Machine-learning estimates, not calculations

[estimated r2SCAN+rVV10] P-3m1 TiS2(0001) on P-43m Cu3TaTe4(110): work per unit area to separate the interface into two free surfaces = 0.42 J m-2
[estimated r2SCAN+rVV10] orthorhombic Ag2SO4(001)/hexagonal LiO(10-10) stack: work per unit area to separate the interface into two free surfaces = 0.47 J m-2
[estimated r2SCAN+rVV10] P63/mmc Al5C3N(0001) on F-43m ZnTe(111)A: work per unit area to separate the interface into two free surfaces = 0.39 J m-2
[estimated r2SCAN+rVV10] Cmce Ga(111) on Im-3m Ir3Ge7(110): work per unit area to separate the interface into two free surfaces = 2.1 J m-2
[estimated r2SCAN+rVV10] orthorhombic Y3Ge5(001)/cubic RbF(100) stack (remark: this method failed a lab check: work of separation): work per unit area to separate the interface into two free surfaces = 0.29 J m-2
[estimated r2SCAN+rVV10] tetragonal HfH2(101)/monoclinic HfZrO4(001) [ferroelectric hafnia (100)] stack (remark: this method failed a lab check: work of separation): work per unit area to separate the interface into two free surfaces = 1.75 J m-2
[estimated r2SCAN+rVV10] P6/mmm HfB2(0001) on Pnma GdAlO3(110) (remark: this method failed a lab check: work of separation): work per unit area to separate the interface into two free surfaces = 2.72 J m-2
[estimated r2SCAN+rVV10] orthorhombic BaGeO3(001)/cubic NaI(100) stack: work per unit area to separate the interface into two free surfaces = 0.48 J m-2
[estimated r2SCAN+rVV10] Pnnm FeSe2(101) on F-43m AlAs(110): work per unit area to separate the interface into two free surfaces = 0.84 J m-2
[estimated r2SCAN+rVV10] tetragonal Ta3B2(100)/tetragonal CoPt(100) stack: work per unit area to separate the interface into two free surfaces = 4.7 J m-2
[estimated r2SCAN+rVV10] monoclinic Pd5B2(100)/hexagonal WSe2(0001) stack (remark: this method failed a lab check: work of separation): work per unit area to separate the interface into two free surfaces = 1 J m-2
[estimated r2SCAN+rVV10] R-3m CuAlO2(01-12) on R-3m CuCrO2(01-12): work per unit area to separate the interface into two free surfaces = 2.42 J m-2